These calculated values have been blurred a little, so none is exact

Task: estimate the approximate HSE06 result for the Mg_Ga-Li_i pair in wurtzite GaN.
Answer: charge-neutral pair binding energy 3.61 eV

Q: What does approximate HSE06 give for a nearest-neighbor pair of O replacing an As atom and B substituting for Ga in zinc-blende GaAs (remark: B_Ga–O_As(-3) has rearranged away from the named sites; the host may rearrange around O_As(-1))?
A: The binding energy for B_Ga(0) + O_As(-1) + 2 e⁻ → B_Ga–O_As(-3) is 1.34 eV.

Q: What does approximate HSE06 give for H_int, q = -1 in HfSiO4 (zircon-type)?
A: The migration barrier (in all three dimensions) is 0.46 eV.

Q: What does approximate r2SCAN give for Fe interstitial in the +1 charge state in Si3N4 (β-phase, unpaired electrons: 3)?
A: The activation energy for migration (along [0 0 1]) is 0.68 eV.